Machine-learning estimates (not first-principles results):

When C₁₁H₁₀N₂O₂ (#9) is calculated with ML-HSE, the estimated band gap is 3.4 eV. We ran ML-HSE on the (001) surface of In2SnSiTe4 (I-42m) (from the bulk band edges) and found that its ionization energy is 4.2 eV. We ran ML-r2SCAN+rVV10 on Pt3Zr4SnS16 (R-3m) and found that its bulk modulus is 39 GPa. We ran ML-r2SCANh on Be₄LiBN₄ (#166) and found that its estimated band gap is 4.1 eV. When the (011) surface of NbW2O8 (P21/m) is calculated with ML-r2SCAN+rVV10, the surface energy is 0.7 J/m2. We ran ML-r²SCAN on melt-quenched amorphous Hf₀.₆P₀.₂₄Y₀.₁₆O₂.₀₄ (remark: a learned potential made the glass) and found that its static dielectric constant is 14. When Co as a dilute alloying solute in bcc Ca is calculated with ML-r²SCAN, the heat of solution from its element is 1.1 eV. We ran ML-HSE on NaBr (Fm-3m) and found that its electronic permittivity is 2.7. When amorphous Si59Te37N4 oxynitride with 50% N is calculated with ML-r2SCAN+rVV10 (remark: a learned potential made the glass), the Young's modulus is 82 GPa. When ZnSe/In0.1875Ga0.8125As0.3125P0.6875 on Ge(110) is calculated with ML-HSE06+SOC (remark: this method failed a lab check), the electron barrier from the first layer into the second is 0.1 eV. We ran ML-RPBE on a (010)-oriented surface of Ru₉Ga₉Ti₁₂Sr₄ (#8) and found that its adsorption energy of OH by RPBE is -1.9 eV. When a graphite contact to ML PbI₂ is calculated with ML-r2SCAN+rVV10 with HSE06 band edges (remark: this method failed a lab check), the electron barrier is 0.2 eV. When diffusion of interstitial Ga in Ga₂PtSc (#63) (path: the easiest) is calculated with ML-r2SCAN on a learned potential's paths, the migration barrier is 0.4 eV. We ran ML-r²SCAN on OsNi (#141) and found that its energy of formation is 0.1 eV/atom. When Pd₁₆S₇(110)/Bi₂TeO₅(100) is calculated with ML-r2SCAN+rVV10 (remark: this method failed a lab check), the work of separation is 1.0 J/m². When Ag3Sb on β-Ga2O3(010) is calculated with ML-r2SCAN with HSE06 band edges (remark: this method failed a lab check), the electron barrier is 1.1 eV. We ran ML-RPBE on a (311)-oriented surface of SnNiCoSc (#216) and found that its adsorption energy of CH3 by RPBE is 0.3 eV. We ran ML-r2SCAN+U on TiAs₂O₇ (#148) and found that its electronic permittivity is 3.7. We ran ML-r2SCAN+rVV10 on a (0001)-oriented surface of Tl₂Ge₂Se₅ (#164) and found that its ionization energy is 5.2 eV. When a (303̄2)-oriented surface of VNbP (#189) is calculated with ML-r²SCAN, the work function is 4.0 eV. When the In₀.₁₈₇₅Al₀.₅Ga₀.₃₁₂₅P/GeSn (6.25% Sn) heterojunction grown on Si₀.₃₄₃₇₅Ge₀.₆₅₆₂₅(001) is calculated with ML-HSE06+SOC (remark: this method failed a lab check), the hole barrier from the first layer into the second is -1.5 eV. We ran ML-r2SCAN+rVV10 on melt-quenched amorphous Si₀.₄₃Ti₀.₄₃B₀.₁₄OxNy (N/(N+O) = 0.5) (remark: a learned potential made the glass) and found that its Young's modulus is 135 GPa. When ThSrN₂ (#141) is calculated with ML-r²SCAN, the mean lattice thermal conductivity with one isotope of each element at 300 K by the Boltzmann equation in r2SCAN is 5 W/(m K). We ran ML-r²SCAN on a (112)-oriented surface of Al₂GaLiAs₂Se₂ (#115) and found that its surface energy is 0.6 J/m2. We ran ML-r²SCAN on Ir₄Ga₁₁MgY (#167) and found that its shear modulus is 59 GPa. We ran ML-r2SCAN+rVV10 with HSE06 band edges on the Ca₂Ta₂O₇(110)/MgS(100) heterojunction and found that its valence offset (film less substrate) is -0.5 eV. When a VS₂ contact to ML PdS₂ is calculated with ML-r2SCAN+rVV10, the unrelaxed work of separation is 0.3 J/m². We ran ML-r2SCAN+rVV10 on melt-quenched amorphous Ti₀.₇₂La₀.₂₈OxNy (N/(N+O) = 0.5) (remark: a learned potential made the glass) and found that its formation energy is -2.5 eV/atom. We ran ML-r²SCAN on crystalline Hf₃WN₄ on top of amorphous Al₂O₃ (remark: a learned potential made the glass) and found that its unrelaxed work of separation is 1.1 J/m². When Sn₂SiI₆ (#148) is calculated with ML-r2SCAN+rVV10, the bulk modulus is 15 GPa. When the In₀.₃₇₅Al₀.₄₃₇₅Ga₀.₁₈₇₅As₀.₃₁₂₅Sb₀.₆₈₇₅/AlAsSb (87.5% Sb) heterojunction grown on AlAs₀.₈₁₂₅P₀.₁₈₇₅(001) is calculated with ML-HSE06+SOC (remark: this method failed a lab check), the hole barrier from the first layer into the second is 0.2 eV. We ran ML-r²SCAN on a (103)-oriented surface of InFeCdO₄ (#74) (from the bulk band edges) and found that its ionization energy is 5.7 eV.